Approximate values from a learned model for known or invented materials

an ML model of the study of adsorption in HSE06 (starting from r2SCAN's structures) gives the (001) facet of PtSb2As in P4mm a H adsorption energy (HSE06) of 0.1 eV.

an ML model of the study of adsorption in HSE06+D4 (starting from r2SCAN's structures) gives the (01-12) facet of Hf7V2Te7P7 in P-3 a hydrogen adsorption energy E_ads at the HSE06-D4 level of -0.4 eV.

ML-r²SCAN predicts that the (01-15) facet of ScNi2In2 in P-3m1 has a meta-GGA (r2SCAN) adsorption energy for *H of -0.7 eV.

an ML model of the study of adsorption in HSE06 (starting from r2SCAN+rVV10's structures) gives the (110) facet of Sn2OF2 in C2/m a H adsorption energy (HSE06) of 1.2 eV.

ML-RPBE gives the (111) facet of MgSiP2 in I-42d a Cl adsorption energy (RPBE) of -1.1 eV.

an ML model of the study of adsorption in HSE06+D4 (starting from r2SCAN's structures) gives the (10-1) facet of C4H8ClNO2S in P2_1/c an oxygen adsorption energy E_ads at the HSE06-D4 level of 2.7 eV.

ML-RPBE predicts that the (10-12) facet of MgLi3Ga2 in P-3m1 has an adsorption energy of CO calculated with the RPBE functional of -0.4 eV.

ML-RPBE predicts that the (11-22) facet of Al7B18 in P6/mmm has a N adsorption energy (RPBE) of -1.1 eV.

ML-RPBE predicts that the (110) facet of Sr2FeN2 in P-1 has an O adsorption energy (RPBE) of -0.9 eV.

ML-r²SCAN gives the (211) surface of Ni30CuSi9 in I4/m a meta-GGA (r2SCAN) adsorption energy for *S of -2.4 eV.

an ML model of the study of adsorption in HSE06 (starting from r2SCAN's structures) gives the (21-31) surface of TaGe2 in P6/mmm an energy of adsorption of H2O from the Heyd–Scuseria–Ernzerhof (HSE06) functional of -0.8 eV.

an ML model of the study of adsorption in HSE06+D4 (starting from r2SCAN's structures) predicts that the (0001) facet of Ag2TeBr6 in R-3 has a nitrogen adsorption energy E_ads at the HSE06-D4 level of 3.0 eV.

ML-RPBE gives the (100) facet of KPt4Ag4 in I422 an adsorption energy of CH3 calculated with the RPBE functional of 0.8 eV.

ML-r²SCAN gives the (001) facet of Rh4MgAl in Pmmn a meta-GGA (r2SCAN) adsorption energy for *H of -0.8 eV.

ML-r²SCAN predicts that the (210) facet of TiRuP in Pnma has a r²SCAN adsorption energy of H2O of -1.0 eV.

ML-r²SCAN predicts that the (001) surface of In7Ge3 in P21/m has a meta-GGA (r2SCAN) adsorption energy for *N of 1.1 eV.

ML-RPBE predicts that the (001) facet of SrTiN2 in P4/nmm has a N adsorption energy (RPBE) of 1.3 eV.

ML-RPBE gives the (111) facet of Y2O3 in Ia-3 a H adsorption energy (RPBE) of 0.6 eV.

ML-RPBE predicts that the (11-20) facet of Nb3Fe6Si2Ge in R3m has a H adsorption energy (RPBE) of -0.8 eV.

ML-RPBE predicts that the (10-13) facet of BaGdCrInRh5 in P6_3/mmc has a Cl adsorption energy (RPBE) of -2.0 eV.

ML-r²SCAN gives the (0001) surface of TiNb(PO4)3 in R3c a r²SCAN adsorption energy of OH of 1.2 eV.

ML-RPBE predicts that the (221) facet of Y2Ni2Sn3 in Cmcm has an O adsorption energy (RPBE) of -1.4 eV.

an ML model of the study of adsorption in HSE06 (starting from r2SCAN's structures) gives the (110) facet of MnCoAs2 in Pmn2_1 an O adsorption energy (HSE06) of 0.6 eV.

ML-r²SCAN predicts that the (100) facet of W4BaMnSb2 in I4/mcm has a meta-GGA (r2SCAN) adsorption energy for *H of -0.6 eV.